Calculated results with some random noise added

approximate HSE06 run on α-quartz SiO2 in #154, S(O)–P(Si) complex finished: binding energy (positive if they attract) (P_Si(+1) + S_O(0) → P_Si–S_O(+1)) = 0.48 eV
approximate HSE06 run on zinc-blende CdTe in #216, V(Cd)–P(Te) complex (remark: the host may rearrange around P_Te–v_Cd(0); P_Te–v_Cd can rearrange into a lower defect) finished: binding energy (positive if they attract) (between neutral defects) = 0.99 eV
approximate HSE06 run on BN in #216, V(B)–Be(B) complex (remark: Be_B–v_B can rearrange into a lower defect) finished: binding energy (positive if they attract) (Be_B(-1) + v_B(+1) → Be_B–v_B(0)) = 0.44 eV
approximate HSE06 run on m-ZrO2, V(Zr)–V(O) complex (remark: the host may rearrange around v_O–v_Zr(0)) finished: transition level below conduction band (0/-2) = 3.83 eV
approximate HSE06 run on HfZrO4 in #7, Y(Zr)–Y(Zr) complex, modeled as an ordered alloy finished: binding energy (positive if they attract) (Y_Zr(0) + Y_Zr(0) → Y_Zr–Y_Zr(0)) = 0.54 eV
approximate r²SCAN run on garnet Y3Al5O12 in #230, Au diffusing interstitially, singly negative (remark: r2SCAN's barrier changed by +0.37 eV from the smaller supercell to the larger, so it may not be converged in the cell's size; In r2SCAN a form with the displaced host atom further from the guest, or the host further rearranged, lies up to 0.9 eV below the lowest compact form) finished: migration barrier (in all three dimensions) = 1.3 eV
approximate HSE06 run on C-type Y2O3, F(O)–Ca(Y) complex finished: binding energy (positive if they attract) (Ca_Y(-1) + F_O(-1) → Ca_Y–F_O(-2)) = -0.27 eV
approximate HSE06 run on w-AlN, H(i)–Ca(Al) complex finished: transition level above valence band (0/-2) = 4.06 eV